Estimated by a model fitted to DFT

Within ML-estimated r2SCAN+rVV10, Pm-3m ScAl3(100) on Pnma SrHfO3(101) (remark: this method failed a lab check: work of separation) is found to have a work of separation per unit area of 1.8 J/m².

Within ML-estimated r2SCAN+rVV10, I-42d ZnCN2(100) on C2/m Al2O3(100) is found to have a work of separation per unit area of 0.56 J/m².

Pm-3m VRh3(100) on Pnnm CuSe2(101) was studied in ML-estimated r2SCAN+rVV10, where its work of separation per unit area equals 3.96 J/m².

Ce(001) on Si2N2O(110) (sinoite structure) was studied in ML-estimated r2SCAN+rVV10 (remark: this method failed its lab check), where its interface separation energy equals 2.52 J/m².

WC-type MoP(0001) grown on half-Heusler LiAlSi(110) was studied in ML-estimated r2SCAN+rVV10 (remark: this method failed a lab check: work of separation), where its work of separation per unit area equals 3.44 J/m².

Within ML-estimated r2SCAN+rVV10, I4/mcm V5Si3(100) on Fm-3m NdSb(100) is found to have a work of separation per unit area of 2.43 J/m².

Ta(110) deposited on VN(110) was studied in ML-estimated r2SCAN+rVV10 (remark: this method has passed no lab check, and failed one on pairs that react), where its interface separation energy equals 4.71 J/m².

Within ML-estimated r2SCAN+rVV10, orthorhombic Nb2C(100) grown on hexagonal CdS(10-10) (remark: this method failed a lab check: work of separation) is found to have a work of separation per unit area of 2 J/m².

anti-ThCr2Si2-type La2BiO2(101) grown on monoclinic Cu2SnS3(010) was studied in ML-estimated r2SCAN+rVV10 (remark: this method failed a lab check: work of separation), where its work of separation per unit area equals 1.52 J/m².

tetragonal Pt3Ge(101) grown on tetragonal Ti5Si4(001) was studied in ML-estimated r2SCAN+rVV10, where its work of separation per unit area equals 4.43 J/m².

tetragonal Nb5Se4(100) grown on 1T-PdTe2(0001) was studied in ML-estimated r2SCAN+rVV10, where its work of separation per unit area equals 0.41 J/m².

Within ML-estimated r2SCAN+rVV10, α2-Ti3Al(0001) grown on tetragonal AcOCl(001) (remark: this method failed a lab check: work of separation) is found to have a work of separation per unit area of 0.75 J/m².

Fm-3m Co2FeAl(111) on P6222 TaGe2(10-10) was studied in ML-estimated r2SCAN+rVV10, where its work of separation per unit area equals 4.05 J/m².

cubic ZnSe(110) grown on cubic Rb2S(110) was studied in ML-estimated r2SCAN+rVV10, where its work of separation per unit area equals 0.62 J/m².

A15 Nb3Te(100) grown on tetragonal Hf3Ge2(100) was studied in ML-estimated r2SCAN+rVV10, where its work of separation per unit area equals 3.96 J/m².

Within ML-estimated r2SCAN+rVV10, rhombohedral Bi2Te2S(0001) grown on trigonal InSiTe3(0001) is found to have a work of separation per unit area of 0.32 J/m².